Estimates, from a fitted model

La0.31Ce0.69C2 shows an ML-estimated θ_D of around 250 kelvins.
Al₂Cd₀.₉₄Zn₀.₀₆S₄ shows an ML-estimated band gap of around 4.18 eV.
Ag₂₄Ge₄S₁₉ shows an ML-estimated thermal conductivity k of around 0.202 W/mK.
LiBrF₄ shows an ML-estimated highest optical phonon frequency of around 599 cm⁻¹.
Mg7Sc6Cd2Se18 shows an ML-estimated band gap of around 2.03 eV.
Ba4FePt3O12 shows an ML-estimated T_m of around 1277 K.
CuHg₁.₉₄Cd₀.₀₆AlS₄ shows an ML-estimated band gap of around 1.30 eV.
In₃As₂ shows an ML-estimated enthalpy of formation of around -0.20 eV/atom.
Sc₂C₉O₁₂ shows an ML-estimated enthalpy of formation of around -1.18 eV/atom.
Sn₀.₉In₀.₁S shows an ML-estimated smallest direct gap of around 1.31 electronvolts.
Ni₉Fe₂C₈Rh₁₈ shows an ML-estimated average atomic volume of around 11.38 Å³ per atom.
Ag₂CaGeSe₄ shows an ML-estimated thermal conductivity k of around 0.52 W/mK.